Machine-learning estimates, not calculations

crystal, symmetry, case, method, result
HfSiO4, I41/amd, Mg on Si's site next to Ti on Hf's site, ML-predicted HSE06, Eb (> 0 is attractive) for Mg(Si)^{2-} + Ti(Hf)^{0} → (Mg(Si)–Ti(Hf))^{2-} 0.56 eV
wurtzite GaN, P63mc, Cu on Ga's site next to interstitial Na, ML-HSE06, Eb (> 0 is attractive) for Cu(Ga)^{2-} + Na(i)^{+} → (Cu(Ga)–Na(i))^{-} 1.49 eV
monoclinic HfO2, P21/c, carbon–lutetium complex (C(i)–Lu(Hf)), ML-HSE06, Eb (> 0 is attractive) for Lu(Hf)^{-} + C(i)^{4+} → (Lu(Hf)–C(i))^{3+} 1.21 eV
periclase (MgO), -, hydrogen–cadmium complex (H(i)–Cd(Mg)), surrogate HSE06, Eb (> 0 is attractive) for Cd(Mg)^{0} + H(i)^{-} → (Cd(Mg)–H(i))^{-} 0.36 eV
4H-SiC, -, tin–scandium complex (SnSi–ScSi), estimated HSE06, Eb (> 0 is attractive) for neutral defects -0.05 eV
β-Ga2O3, -, nitrogen–gallium complex (N(i)–Ga(i)), ML-estimated HSE06, Eb (> 0 is attractive) for Ga(i)^{3+} + N(i)^{+} → (Ga(i)–N(i))^{4+} -0.67 eV
anatase TiO2, I41/amd, Nb on Ti's site next to W on Ti's site, surrogate HSE06, Eb (> 0 is attractive) for Nb(Ti)^{+} + W(Ti)^{0} → (Nb(Ti)–W(Ti))^{+} -0.01 eV
Si2N2O, Cmc21, zirconium–carbon complex (ZrSi–CSi), ML-HSE06, Eb (> 0 is attractive) for Fermi level in the middle of the gap 0.62 eV
bixbyite In2O3, Ia-3, silicon–calcium complex (SiIn–CaIn), ML-HSE06, Eb (> 0 is attractive) for Ca(In)^{-} + Si(In)^{+} → (Ca(In)–Si(In))^{0} 0.67 eV
2H-WS2, P63/mmc, sodium–vacancy complex (Na(i)–V(W)), estimated HSE06, Eb (> 0 is attractive) for V(W)^{2-} + Na(i)^{+} → (V(W)–Na(i))^{-} 1.39 eV
diamond cubic Si, -, lithium–gallium complex (LiSi–GaSi), surrogate HSE06, Eb (> 0 is attractive) for Ga(Si)^{-} + Li(Si)^{0} → (Ga(Si)–Li(Si))^{-} 0.73 eV
zinc-blende GaAs, -, beryllium–chlorine complex (Be(i)–Cl(As)), ML-predicted HSE06, Eb (> 0 is attractive) for Cl(As)^{0} + Be(i)^{2+} → (Cl(As)–Be(i))^{2+} 0.74 eV
w-AlN, -, hydrogen–phosphorus complex (H(i)–P(N)), surrogate HSE06, Eb (> 0 is attractive) for neutral defects 0.3 eV
monoclinic ZrO2, -, sodium–lanthanum complex (Na(i)–La(Zr)), estimated HSE06, Eb (> 0 is attractive) for Fermi level in the middle of the gap 0.35 eV
rutile SnO2, P42/mnm, calcium–beryllium complex (CaSn–BeSn), surrogate HSE06, Eb (> 0 is attractive) for neutral defects 1.95 eV
wurtzite ZnO, P63mc, tin–gallium complex (SnZn–GaZn), surrogate HSE06, Eb (> 0 is attractive) for neutral defects -0.05 eV